Estimates, from a fitted model

For each compound: ML-estimated band gap [electron volts]; ML-estimated volume per atom V₀ [Å³]; ML-estimated high-frequency dielectric constant; ML-estimated Debye temperature Θ_D [K]
Ag2Cs2Sb2Se5: 1.67 31.7 6.8 136
CrH8C4I4: 1.72 17.47 3.80 161
cubic Cs6PS5Br (F-43m, cubic): 3.06 37.6 3.25 127
Cu2ZnSnS2.2Te1.8: 1.14 23.3 9.2 250
Sm0.4Nd0.6ScO3: 5.37 12.95 4.36 511
Tl5S5Te: 1.40 27.5 8.8 124
orthorhombic FeCs2Se2 (Ibam, orthorhombic): 1.80 35.7 4.20 134
Sr2K2CsS5: 2.57 31.0 3.70 222
orthorhombic O6Pb4S (Imm2, orthorhombic): 3.09 18.28 4.52 168
NaCa0.6Mg0.4P: 1.91 22.3 6.4 417
Sn0.98Ge0.02S3 (P21/m): 1.96 22.9 7.0 236
BaSr2Ti2H14: 2.20 10.82 4.67 383
Li2Ti0.85V0.15O3: 2.71 8.93 4.28 682
TlNdEuTe3: 1.27 35.2 8.9 152
Ba3Sn0.4Bi2.6Se8: 0.81 30.7 11.2 182
SiAs1.6Sb0.4: 0.87 21.9 14.3 275
CaBiCl0.99N0.01O2: 3.60 19.22 3.90 232
NiK3I4NO3: 2.18 29.8 3.73 146
AlYBa2Te5: 1.46 35.0 6.7 179
Ga2BaO4: 4.99 15.55 3.09 356
Sr2Ni0.48Zn0.52TeO6: 3.82 12.56 3.73 390
La0.4Bi1.6Se3: 0.43 28.5 18.5 183
Cs0.96Rb0.04AlTe2: 2.65 40.0 4.55 115
HZnN3O6: 3.44 11.47 2.81 284